Approximate values from a learned model for known or invented materials (not first-principles results)

When C on As's site in MgAs4 [P41212] is calculated with ML-HSE (remark: further charges may be stable), the ε(0/-1) − E_v is 0.49 eV. When a (116) slab of tetragonal Au2PtSc [I-4m2] is calculated with ML-r2SCAN+rVV10, the workfunction is 4.53 eV. When interstitial C (C(i)) diffusion in trigonal GaTaC [P3m1] (path: the easiest) is calculated with ML-r2SCAN on a learned potential's paths, the diffusion barrier is 1.12 eV. We ran ML-G0W0 with spin-orbit coupling on monoclinic Sr3B2S6 [C2/c] and found that its predicted E_gap is 4.20 eV. When cubic AlMnRu2 [Fm-3m] is calculated with ML-r²SCAN, the bulk elastic modulus is 227 GPa. We ran ML-r2SCAN+rVV10 on BaPtTe [P63/mmc] (remark: without LO-TO splitting) and found that its highest phonon wavenumber at q = 0 (without LO–TO splitting) is 149 cm⁻¹. We ran ML-r2SCAN+rVV10 with HSE06 band edges on S-site Cl in hexagonal CdS (cadmium monosulfide) [P6_3mc] (in the growth limit that most favours this defect) (remark: further charges may be stable) and found that its defect formation energy with E_F halfway between the VBM and CBM is -0.22 eV. We ran an ML model of the study of adsorption in HSE06+D4 (starting from r2SCAN's structures) on a (114) slab of orthorhombic Hf4Sr3Ge4 [Immm] and found that its E_ads of OH (HSE06+D4) is -2.75 eV. We ran ML-r²SCAN on CoSc5Nb6O24 [P-1] (temperature: 300) and found that its isotopically pure average lattice thermal conductivity at 300 K (r2SCAN, BTE) is 3.8 W/m-K. We ran ML-r2SCAN+rVV10 on amorphous Sn76Ni12W12 oxide (remark: a learned potential made the glass) and found that its formation energy is -1.79 eV atom⁻¹. We ran ML-r2SCAN+rVV10 on melt-quenched amorphous (TeO2)0.623(Bi2O3)0.247(P2O5)0.052(SrO)0.078 (remark: a learned potential made the glass) and found that its tensile modulus is 41.9 GPa. We ran ML-r2SCAN+rVV10 on hexagonal Sn11Sb7 [P-62m] (remark: without LO-TO splitting) and found that its highest phonon wavenumber at q = 0 (without LO–TO splitting) is 150 cm⁻¹.